Output of a DFT surrogate for known or invented materials (not calculations):

Tl2NpGeSe4 [P2/m]
functional: ML-r²SCAN+rVV10
estimated least direct gap: 0.58 eV

a-Zn-In-Sn-Ga-O (cation ratio Zn:In:Sn:Ga = 31:26:23:20)
functional: ML-r²SCAN+rVV10
remark: a learned potential made the glass
mean bond length: 2.042 Å